Machine-learning estimates, not calculations

Within ML-predicted r2SCAN+rVV10, Fdd2 Sr3P4(010) on Pnma GeSe(100) is found to have a work of separation of 0.61 J/m².
Within ML-predicted r2SCAN+rVV10, LaYO3(100) covered by ScF3(100) is found to have a work of separation of 1.62 J/m².
Within ML-predicted r2SCAN+rVV10, Pd3S(001) covered by TiB(210) is found to have a work of separation of 3.54 J/m².
Within ML-predicted r2SCAN+rVV10, ScVO4(100) covered by CdZnTe2(100) [zincblende (110)] is found to have a work of separation of 0.5 J/m².